Calculated results with some random noise added

Task: estimate the approximate HSE06 result for a complex of a missing oxygen atom and a hydrogen interstitial defect in rutile TiO2 (remark: sensitive to the host's soft mode; v_O–H_i(+3) may not be converged).
Answer: binding energy (positive if they attract) (v_O(+2) + H_i(+1) → v_O–H_i(+3)) -0.06 eV

Q: What does approximate HSE06 give for a complex of a substitutional arsenic impurity and a substitutional sulfur impurity in cubic diamond (C) (remark: As_C–S_C(0) has rearranged away from the named sites; the host may rearrange around As_C–S_C(0))?
A: The binding energy (positive if they attract) (between neutral defects) is 2.88 eV.

Q: What does approximate HSE06 give for a complex of substitutional gallium on the zinc site and a missing zinc atom in wurtzite ZnO?
A: The binding energy (positive if they attract) (Ga_Zn(+1) + v_Zn(0) → Ga_Zn–v_Zn(+1)) is 0.63 eV.

Q: What does approximate HSE06 give for a complex of substitutional germanium on the silicon site and substitutional phosphorus on the silicon site in alpha-quartz SiO2 (remark: the host may rearrange around Ge_Si–P_Si(-1))?
A: The binding energy (positive if they attract) (Ge_Si(0) + P_Si(-1) → Ge_Si–P_Si(-1)) is 0.68 eV.

Task: estimate the approximate HSE06 result for Lu on Hf's site next to Sr on Hf's site in monoclinic HfO2 (space group P21/c) (remark: the host may rearrange around Lu_Hf–Sr_Hf(+2); the host may rearrange around Sr_Hf(+2)).
Answer: binding energy (positive if they attract) (Lu_Hf(0) + Sr_Hf(+2) → Lu_Hf–Sr_Hf(+2)) 0.13 eV

Q: What does approximate HSE06 give for Mo on W's site next to N on Se's site in 2H-WSe2 (space group P63/mmc)?
A: The binding energy (positive if they attract) (Mo_W(0) + N_Se(-1) → Mo_W–N_Se(-1)) is 0.16 eV.

Q: What does approximate HSE06 give for a complex of substitutional phosphorus on the nitrogen site and a lithium interstitial defect in wurtzite GaN?
A: The binding energy (positive if they attract) (P_N(0) + Li_i(+1) → P_N–Li_i(+1)) is -0.2 eV.

Task: estimate the approximate HSE06 result for a complex of substitutional lanthanum on the zirconium site and a missing oxygen atom in monoclinic ZrO2.
Answer: binding energy (positive if they attract) (La_Zr(-1) + v_O(+2) → La_Zr–v_O(+1)) 0.95 eV

Task: estimate the approximate HSE06 result for a complex of substitutional fluorine on the sulfur site and substitutional titanium on the molybdenum site in molybdenite (MoS2) (space group No. 194).
Answer: binding energy (positive if they attract) (F_S(+1) + Ti_Mo(-1) → F_S–Ti_Mo(0)) 1.09 eV

Q: What does approximate HSE06 give for a complex of substitutional beryllium on the gallium site and a hydrogen interstitial defect in cubic GaSb?
A: The binding energy (positive if they attract) (between neutral defects) is 1 eV.

Task: estimate the approximate HSE06 result for a complex of a substitutional boron impurity and a substitutional platinum impurity in c-Si.
Answer: binding energy (positive if they attract) (Fermi level at the conduction band's bottom) -0.42 eV

Q: What does approximate HSE06 give for a complex of substitutional gallium on the aluminum site and a missing aluminum atom in wurtzite AlN (remark: Ga_Al–v_Al can rearrange into a lower defect; v_Al can rearrange into a lower defect)?
A: The binding energy (positive if they attract) (Ga_Al(0) + v_Al(-1) → Ga_Al–v_Al(-1)) is 0.25 eV.

Task: estimate the approximate HSE06 result for a complex of substitutional rhenium on the tungsten site and a missing sulfur atom in tungstenite (WS2) (space group No. 194) (remark: the donor level of Re_W is probably too deep).
Answer: binding energy (positive if they attract) (Re_W(0) + v_S(-1) → Re_W–v_S(-1)) 0.91 eV

Q: What does approximate HSE06 give for a complex of substitutional sulfur on the phosphorus site and a missing phosphorus atom in zinc-blende GaP (space group No. 216) (remark: S_P–v_P can rearrange into a lower defect; v_P can rearrange into a lower defect)?
A: The binding energy (positive if they attract) (S_P(+1) + v_P(+1) → S_P–v_P(+2)) is 0.14 eV.

Task: estimate the approximate HSE06 result for a complex of substitutional lanthanum on the aluminum site and a missing aluminum atom in alpha-Al2O3 (space group No. 167) (remark: La_Al–v_Al(0) can rearrange into a lower defect; the host may rearrange around La_Al–v_Al(0); La_Al–v_Al can rearrange into a lower defect; v_Al can rearrange into a lower defect).
Answer: binding energy (positive if they attract) (between neutral defects) 2.81 eV

Task: estimate the approximate HSE06 result for a complex of substitutional boron on the silicon site and substitutional gallium on the silicon site in zinc-blende Si0.5Ge0.5 (an ordered alloy) (remark: B_Si–Ga_Si(-2) can rearrange into a lower defect; B_Si(-1) can rearrange into a lower defect).
Answer: binding energy (positive if they attract) (Fermi level at mid-gap) -0.44 eV